Surrogate-model predictions for possibly hypothetical materials (not simulated directly):

rhombohedral Co4Cr5Zn6Al15O40 (R-3m, rhombohedral) by ML-HSE06, on the structure from r2SCAN → clamped-ion dielectric permittivity ε(∞) 3.63
Sr2CoO3F (P21/m) by ML-r2SCAN+U and HSE06 → clamped-ion dielectric permittivity ε(∞) 4.03
La3NdB4O12 (P-1) by ML-HSE06 → clamped-ion dielectric permittivity ε(∞) 3.33
monoclinic C5H12ClNO (P2_1/c, monoclinic) by ML-r2SCAN → ε_∞ (r2SCAN) 2.43
monoclinic KAsP2O7 (C2, monoclinic) by ML-HSE06, on the structure from r2SCAN → high-frequency dielectric constant (HSE06) 2.62
Li4Mg3ZnSb4 (F-43m) by ML-r2SCAN → clamped-ion dielectric permittivity ε(∞) 9.2
triclinic Cs3CoCO7P (P1, triclinic) by ML-r2SCAN+U and HSE06 → clamped-ion dielectric permittivity ε(∞) 2.53
rhombohedral KLaS2 (potassium lanthanum sulfide) (R-3m, rhombohedral) by ML-r2SCAN and r2SCAN+rVV10 → clamped-ion dielectric permittivity ε(∞) 4.40